Estimated by a model fitted to DFT

P42/n Ag4SiO4(101) on P63/mmc BN(0001)
functional: ML-predicted r2SCAN+rVV10
ideal work of separation (W_sep): 0.51 J m-2

Ti₆O (101̄0) (P3̄1c)/Mo₅Si₃ (100) (I4/mcm) interface
functional: ML-predicted r2SCAN+rVV10
ideal work of separation (W_sep): 5.21 J m-2

Ta₂Se (001) (P4/nmm)/HoMg (100) (Pm3̄m) interface
functional: ML-predicted r2SCAN+rVV10
ideal work of separation (W_sep): 1.63 J m-2

Pt (110) (Fm3̄m)/TiRe (111) (Pm3̄m) interface
functional: ML-predicted r2SCAN+rVV10
ideal work of separation (W_sep): 6.31 J m-2

R-3m MoB2(10-11) on Pnma Rb2ZnCl4(011)
functional: ML-predicted r2SCAN+rVV10
remark: this method failed a lab check: work of separation
ideal work of separation (W_sep): 0.73 J m-2

AlP (100) (F4̄3m)/NaInS₂ (101̄4) (R3̄m) interface
functional: ML-predicted r2SCAN+rVV10
ideal work of separation (W_sep): 1.07 J m-2

C2/m TaAs2(20-1) on Fm-3m NbN(100)
functional: ML-predicted r2SCAN+rVV10
ideal work of separation (W_sep): 1.64 J m-2

Sr₂B₂O₅ (101) (P2₁/c)/NdAlO₃ (101̄4) (R3̄c) interface
functional: ML-predicted r2SCAN+rVV10
ideal work of separation (W_sep): 1.03 J m-2